Machine-learning estimates, not calculations

1. Fm-3m ZrC (100) on I-42d CdSnAs₂ (100): estimated r2SCAN+rVV10 (remark: this method failed a lab check: work of separation) interfacial work of separation 1.16 J m-2
2. Pnma TiB (101) on Pmn2₁ AgCu₂PS₄ (010): estimated r2SCAN+rVV10 (remark: this method failed a lab check: work of separation) interfacial work of separation 3.31 J m-2
3. I4/mcm Zr₂Si (001) on Fm-3m TmN (100): estimated r2SCAN+rVV10 (remark: this method failed a lab check: work of separation) interfacial work of separation 2.99 J m-2
4. I-42m Cu₂CdGeTe₄ (001) on R-3m RbSmS₂ (10-14): estimated r2SCAN+rVV10 interfacial work of separation 0.57 J m-2
5. Fd-3m LuIr₂ (100) on Pm-3m MgAu (110): estimated r2SCAN+rVV10 interfacial work of separation 2.74 J m-2
6. Fm-3m AcH₂ (111) on Fd-3m LaPt₂ (111): estimated r2SCAN+rVV10 interfacial work of separation 1.71 J m-2
7. Pmmn Ag₃Sn (001) on P6₃/mmc NiAs (10-10): estimated r2SCAN+rVV10 interfacial work of separation 1.56 J m-2
8. P21/c As2Se3(010) on Pnma ThSe2(101): estimated r2SCAN+rVV10 interfacial work of separation 0.3 J m-2
9. P63/mmc Ti3SiC2(0001) on R-3m Tl2O(0001): estimated r2SCAN+rVV10 (remark: this method failed a lab check: work of separation) interfacial work of separation 1.73 J m-2
10. P-31m Ta₂N (0001) on R3m ZrCl₂ (0001): estimated r2SCAN+rVV10 (remark: this method failed a lab check: work of separation) interfacial work of separation 0.27 J m-2
11. I4/mmm WSi₂ (101) on P4/nmm LaOBr (001): estimated r2SCAN+rVV10 (remark: this method failed a lab check: work of separation) interfacial work of separation 0.24 J m-2
12. P6/mmm CoSn(0001) on R-3m NaScO2(0001): estimated r2SCAN+rVV10 (remark: this method failed a lab check: work of separation) interfacial work of separation 0.69 J m-2